# Approximate values from a learned model for materials that may not exist

CsScTe2 in R-3m, (10-14) surface, from the bulk band edges by ML-r2SCAN+rVV10 -> conduction band minimum below the vacuum level 3.1 eV
Cu1 F4 Zn1(010) surface in C2/c, from the bulk band edges by ML-r2SCAN -> conduction band minimum below the vacuum level 5.7 eV
B4 Er1 Mo1(010) surface in Pbam, from the bulk band edges by ML-HSE06 (remark: 4f levels left out) -> conduction band minimum below the vacuum level 4.1 eV
Ag2ZnAs2O7 in P42/mnm, (100) surface, from the bulk band edges by ML-r2SCAN -> conduction band minimum below the vacuum level 5.5 eV
GeSbTe2I in P321, (10-13) surface, from the bulk band edges by ML-HSE06 -> conduction band minimum below the vacuum level 4.3 eV
Ca1 S4 Sn1 Sr1(001) surface in P2$_{1}$/m, from the bulk band edges by ML-HSE06 -> conduction band minimum below the vacuum level 1.6 eV
BeGeP2 in Pna21, (100) surface, from the bulk band edges by ML-HSE06 -> conduction band minimum below the vacuum level 4.0 eV
Br2 Cl2 Cs2 Cu1(100) surface in Cmce, from the bulk band edges by ML-HSE06 -> conduction band minimum below the vacuum level 3.9 eV